Estimated by a model fitted to DFT

surrogate r2SCAN+rVV10 run on tetragonal Pt₂Si(101) deposited on tetragonal Nb₅Ge₃(110) finished: work of separation per unit area = 3.6 J/m2
surrogate r2SCAN+rVV10 run on monoclinic Pd₅B₂(100) deposited on CsCl-type TbMg(110) finished: work of separation per unit area = 3.3 J/m2
surrogate r2SCAN+rVV10 run on P6/mmm TaB2(10-12) on F-43m InSb(110) (remark: this method failed a lab check: work of separation) finished: work of separation per unit area = 2 J/m2
surrogate r2SCAN+rVV10 run on Fd-3m LaRu2(100) on P63/mcm Zr5Si3(10-10) finished: work of separation per unit area = 3.6 J/m2
surrogate r2SCAN+rVV10 run on hexagonal Pt₂B(0001) deposited on cubic PbSe(110) (remark: this method failed a lab check: work of separation) finished: work of separation per unit area = 1.6 J/m2
surrogate r2SCAN+rVV10 run on P63/mmc ZrNi3(10-10) on F-43m ZnS(100) (remark: this method failed a lab check: work of separation) finished: work of separation per unit area = 2.2 J/m2
surrogate r2SCAN+rVV10 run on monoclinic MgWO₄(010) deposited on orthorhombic Sr₃GeO(100) finished: work of separation per unit area = 0.9 J/m2
surrogate r2SCAN+rVV10 run on Fd-3m LaNi2(111) on Im-3m Mo(110) finished: work of separation per unit area = 3 J/m2
surrogate r2SCAN+rVV10 run on hexagonal Ti₂AlC(0001) deposited on rhombohedral Sr₃P₂O₈(0001) (remark: this method failed a lab check: work of separation) finished: work of separation per unit area = 0.7 J/m2
surrogate r2SCAN+rVV10 run on cubic TmAu(110) deposited on trigonal Te(10-10) (remark: this method failed a lab check: work of separation) finished: work of separation per unit area = 1.8 J/m2
surrogate r2SCAN+rVV10 run on tetragonal Ti₅Si₄(100) deposited on cubic CoGa(111) finished: work of separation per unit area = 4.8 J/m2
surrogate r2SCAN+rVV10 run on tetragonal Nb₃B₂(110) deposited on pyrite-type PdSb₂(110) finished: work of separation per unit area = 3.5 J/m2
surrogate r2SCAN+rVV10 run on tetragonal CdSnP₂(110) deposited on tetragonal Cu₂ZnSiTe₄(110) finished: work of separation per unit area = 0.9 J/m2
surrogate r2SCAN+rVV10 run on hexagonal Cr₂AlC(0001) deposited on cubic NiMnSb(111) finished: work of separation per unit area = 4.1 J/m2
surrogate r2SCAN+rVV10 run on Y(0001)/Ga₂O₃(0001) (corundum structure) stack (remark: this method failed a lab check: a work of adhesion's change between two substrates) finished: interface separation energy = 3 J/m2
surrogate r2SCAN+rVV10 run on cubic Ir(110) deposited on Cu3Au-type VIr₃(100) finished: work of separation per unit area = 6.3 J/m2
surrogate r2SCAN+rVV10 run on Ni(001)/MoSi₂(101) (molybdenum disilicide structure) stack (remark: this method has passed no lab check, and failed one on pairs that react) finished: interface separation energy = 4.4 J/m2
surrogate r2SCAN+rVV10 run on tetragonal NbAs(001) deposited on hexagonal Dy(0001) finished: work of separation per unit area = 3.4 J/m2
surrogate r2SCAN+rVV10 run on cubic MgPd(100) deposited on tetragonal W₂B(101) finished: work of separation per unit area = 3.9 J/m2
surrogate r2SCAN+rVV10 run on Pu2C3-type Y₂C₃(100) deposited on α-W(110) finished: work of separation per unit area = 3.2 J/m2
surrogate r2SCAN+rVV10 run on cubic InAs(111)A deposited on rhombohedral Ga₂O₃(0001) finished: work of separation per unit area = 0.6 J/m2
surrogate r2SCAN+rVV10 run on tetragonal BaNb₄O₆(100) deposited on cubic CaS(100) (remark: this method failed a lab check: work of separation) finished: work of separation per unit area = 1.2 J/m2
surrogate r2SCAN+rVV10 run on delafossite PtCoO₂(01-12) deposited on monoclinic MoO₂(010) finished: work of separation per unit area = 1 J/m2
surrogate r2SCAN+rVV10 run on Co2Si-type Ni₂Ge(101) deposited on hcp Er(0001) finished: work of separation per unit area = 3.6 J/m2